Machine-learning estimates, not calculations

surrogate r2SCAN+rVV10 run on ferroelectric orthorhombic hafnium oxide (100) covered by potassium iodide (100) finished: ideal work of separation (W_sep) = 0.52 J m-2
surrogate r2SCAN+rVV10 run on Fd-3m YPt2(110) on I4/mmm MoSi2(001) finished: ideal work of separation (W_sep) = 3.66 J m-2
surrogate r2SCAN+rVV10 run on potassium aurate (001) covered by Pt3Si (10-1) (remark: this method failed a lab check: work of separation) finished: ideal work of separation (W_sep) = 0.55 J m-2
surrogate r2SCAN+rVV10 run on scandium trialuminide (110) covered by triiron aluminide (110) finished: ideal work of separation (W_sep) = 3.36 J m-2
surrogate r2SCAN+rVV10 run on lead telluride (100) covered by Te2SO7 (010) finished: ideal work of separation (W_sep) = 0.19 J m-2
surrogate r2SCAN+rVV10 run on yttrium oxyfluoride (0001) covered by Cu2MgSiSe4 (010) finished: ideal work of separation (W_sep) = 0.32 J m-2
surrogate r2SCAN+rVV10 run on AuSn (10-10) covered by TiAlN2 (110) [rock salt (100)] finished: ideal work of separation (W_sep) = 0.99 J m-2
surrogate r2SCAN+rVV10 run on AuSn (10-10) covered by chromium tetraboride (100) finished: ideal work of separation (W_sep) = 2.82 J m-2
surrogate r2SCAN+rVV10 run on TaRu (110) covered by YNi2 (111) finished: ideal work of separation (W_sep) = 3.81 J m-2
surrogate r2SCAN+rVV10 run on strontium fluoride (111) covered by ruthenium dioxide (100) (remark: this method failed a lab check: work of separation) finished: ideal work of separation (W_sep) = 0.72 J m-2
surrogate r2SCAN+rVV10 run on P31c Si3N4(10-10) on P-43m Cu3VS4(110) finished: ideal work of separation (W_sep) = 1.53 J m-2
surrogate r2SCAN+rVV10 run on copper (111) covered by Sr3SnO (110) finished: ideal work of separation (W_sep) = 1.22 J m-2
surrogate r2SCAN+rVV10 run on trivanadium silicide (111) covered by trimolybdenum silicide (100) finished: ideal work of separation (W_sep) = 4.97 J m-2
surrogate r2SCAN+rVV10 run on barium bismuthate (111) covered by cubic zinc sulfide (110) finished: ideal work of separation (W_sep) = 0.78 J m-2
surrogate r2SCAN+rVV10 run on TiTc (100) covered by Ti5Si4 (101) finished: ideal work of separation (W_sep) = 5.51 J m-2
surrogate r2SCAN+rVV10 run on R-3m PtCoO2(0001) on Ama2 Sr2SnS4(100) (remark: this method failed a lab check: work of separation) finished: ideal work of separation (W_sep) = 2.29 J m-2